# Surrogate-model predictions for real and hypothetical materials

CBi2 (Fmmm), C migration by the vacancy mechanism, path: the easiest | ML-r²SCAN on a learned potential's paths | E_mig: 1.56 eV
amorphous Al38Nb35Zr27 oxide | ML-r2SCAN (remark: a learned potential made the glass) | zero-frequency dielectric constant: 17.4
Sc₂OSe₂ (Ibam) | ML-r2SCAN | effective mass (holes): 0.42 m0
Zn2TlSiAs4 (I-42m) | ML-r2SCAN | Drude plasma energy ħΩ_p: 3.22 eV
yttrium cobalt oxide (YCoO₃) (Pnma), magnesium substitutional on yttrium (Mg_Y) | ML-r²SCAN with HSE06 band edges (remark: further charges may be stable) | acceptor ionization energy (0/-1): 0.89 eV
72.6SiO₂·17.2Ta₂O₅·10.2Y₂O₃ glass | an ML model of a learned potential | mass density: 4.09 g/cm³
wurtz-stannite HgCu₂SiS₄ (110), from the bulk band edges | ML-HSE06 | ionisation energy: 5.58 eV
CrSn₃V₆O₂₄ (R3) | ML-r²SCAN+U | modulus of rigidity (G): 25.6 GPa
Fr₃KSe₂O₆ (P3̄m1) | ML-r2SCAN | predicted band gap: 4.47 eV
Bi₂HgAgCdLi (Pnma) | ML-r2SCAN | electron-phonon resistivity at 300 K: 65 μΩ-cm
Si₀.₈₂Al₀.₁₈O₁.₁₆₃N₀.₄₉₈ glass | ML-r²SCAN+rVV10 (remark: a learned potential made the glass) | energy of formation ΔE_f: -2.33 eV atom⁻¹
hafnium magnesium nickel oxide (Hf₂MgNiO₆) (Ama2), (131) face | an ML model of the study of adsorption in HSE06+D4 (starting from r²SCAN's structures) | CO adsorption energy (HSE06+D4): -0.96 eV
CdUO₄ (010) covered by Mo (100) | ML-r²SCAN+rVV10 (remark: this method failed a lab check) | work of separation W_sep: 2.49 J/m²
C₈H₈MnF₃N₄O₃S (P1̄) | ML-r²SCAN+rVV10 | bulk modulus B: 16.6 GPa
K2Li2RuO4 (C2/m) | ML-r2SCAN | electron effective mass: 12.7 m0
AlGaN₂ (110) [wurtzite (10-10)] on La₂Zr₂O₇ (110) | ML-r²SCAN+rVV10 with HSE06 band edges | valence-band edge of AlGaN₂ above that of La₂Zr₂O₇: 1.07 eV
Ag₉Te₈₁Se₁₀ glass | ML-r²SCAN+rVV10 (remark: a learned potential made the glass) | mass density: 6.04 g/cm³
BVO₃ (R3̄), vanadium interstitial, Δμ at the growth limit of lowest defect ΔH_f | ML-r²SCAN with HSE06 band edges (remark: further charges may be stable) | ΔH_f (E_F = E_VBM + E_g/2): 3.11 eV
Si₀.₆Al₀.₃₂Ti₀.₀₈O₁.₅₂₈N₀.₂₀₈ glass | ML-r2SCAN (remark: a learned potential made the glass) | per-atom formation energy: -2.72 eV atom⁻¹
TlAgTe (001) on hexagonal MoTe₂ (0001) | ML-r²SCAN+rVV10 with HSE06 band edges | valence-band edge of TlAgTe above that of MoTe₂: 0.57 eV
GeMo₂N₄ (Aem2) | ML-r2SCAN | Drude plasma energy ħΩ_p: 1.43 eV
C12H17OP (P21), Cl on O's site, in the growth that favours it most | ML-r²SCAN with HSE06 band edges (remark: further charges may be stable) | ΔH_f (E_F = E_VBM + E_g/2): 1.79 eV
single-layer HfSe₂ contacted by PtTe | ML-r²SCAN+rVV10 with HSE06 band edges (remark: this method failed a lab check) | E_c − E_F at the interface: 0.26 eV
barium zirconium rhenium oxide (Ba₂₄Zr₅ReO₃₆) (P3̄) | ML-r2SCAN | electron effective mass: 2.29 m0